Please note that all values here are machine-learned estimates of the indicated method's results, not actual calculations or measurements. Some random noise has been added.

In this work, the segregation energy (final minus initial energy as the dopant leaves the semiconductor interior for the best interface site) for Pd at an interstitial site at the amorphous Sn0.6Zn0.4O1.6/Si(001) interface (remark: an idealized interface; a learned potential made the glass) at the ML-r2SCAN level is -0.6 eV.
Question: For Ag on the Ga sublattice adjacent to a single Hf interstitial in wurtzite GaN, what is the defect-pair binding energy (all species neutral, positive for attraction) in ML-HSE06? Answer: 5.1 eV.
Based on ML-HSE06, the overall cluster binding energy (all species neutral, positive when more stable than the fully separated parts) for a cluster of two As and one Se substituted next to a vacancy in Ge is estimated at 5.3 eV.
The table lists the ML-HSE06 binding energy (drop in energy from two distant neutral defects to one neutral pair) for an extra N atom between lattice sites directly beside interstitial Co in zinc-blende AlAs as 2.7 eV.
Result for the S_i defect at the interface of SiGe(001) with an overlayer of NiSi (MnP type) (remark: an idealized interface), ML-r2SCAN level, segregation energy (energy change on moving the dopant from inside the semiconductor to its most stable interface site): -3.1 eV.
With the ML-r2SCAN+rVV10 functional, the relaxed work of separation for Ir(111)/rock salt-type KCl(001) with an amount of S equivalent to 1/2 ML between film and substrate (remark: this method failed a lab check: a work of adhesion's change between two substrates) works out to about 0.4 J/m2.
Method: ML-r2SCAN; property: work of separation (relaxed separated slabs minus the joined interface, per unit area, with the impurity on its preferred side); structure: a film of W(110) on WSi2(101) (molybdenum disilicide structure) with a sheet density of 1.2e15 C atoms per cm² at the interface (remark: not checked against measurements); value: 2.4 J/m².
For a pair of adjacent defects in BAs (F-43m) comprising interstitial Cr and interstitial N, ML-HSE06 gives the pair binding energy (neutral charge states, negative if unbound) as 1.78 eV.
Our ML-r2SCAN estimate of the segregation energy (dopant energy at the best interface site minus that inside the semiconductor) for the ErSi/Si(110) interface with N at a site normally held by Si (remark: an idealized interface) is -2.6 eV.
For a complex of one vacancy and one Ga and three Te on adjoining lattice sites in Si, the total association energy (energy released when the vacancy and all dopants come together, all species neutral) at the ML-HSE06 level of theory is 9.93 eV.
